compound	space group	case	method	remark	result
Nb₃Sb₂Te₅	I4̄3m	point defect Ca_Te, defect formation energy minimized over growth conditions	ML-r2SCAN with HSE06 band edges	further charges may be stable	formation energy ΔEf with the Fermi level at the center of the bandgap 3.07 eV
Ca12P5N2	C2/m	-	ML-r²SCAN	-	bulk elastic modulus 45.7 GPa
SnS2	P-3m1	Nb on Sn's site	ML-r2SCAN+rVV10 with HSE06 band edges	further charges may be stable	trap level Et − Ev (-1/0) 2.10 eV
a-(HfO₂)₀.₇₁₈(La₂O₃)₀.₂₀₅(Al₂O₃)₀.₀₇₇	-	-	ML-r2SCAN+rVV10	a learned potential made the glass	E-modulus 116 GPa
AsLa₂O₂	I4/mmm	(103) facet	ML-r2SCAN+rVV10	-	surface energy 0.83 J m-2
P42/mnm RuO2(100) on C2/c Ta2O5(100)	-	-	ML-r2SCAN+rVV10 with HSE06 band edges	this method failed a lab check	electron barrier height 2.34 eV
amorphous C59Ta27N14 at 2.835 g/cm³	-	-	ML-r2SCAN+rVV10	a learned potential made the glass	E-modulus 360 GPa
Ag₂P₄Y	Fddd	-	ML-HSE	-	estimated bandgap energy 0.00 eV
a-(ZrO₂)₀.₅₀₉(Y₂O₃)₀.₂₄₂(HfO₂)₀.₂₄₈	-	-	ML-r2SCAN+rVV10	a learned potential made the glass	E-modulus 132 GPa
cubic Y₂Ti₂O₇ (100) covered by cubic LaSe (100)	-	-	ML-r2SCAN+rVV10 with HSE06 band edges	this method failed a lab check	electron barrier height 0.40 eV
CsKO	P2₁/m	-	ML-r²SCAN	-	average lattice thermal conductivity κL at 300 K without isotope scattering (Boltzmann transport equation, r2SCAN) 1.01 W/m·K
Ba₆IrK₂NiO₁₂	P2₁	-	ML-r²SCAN	-	optical dielectric constant 5.14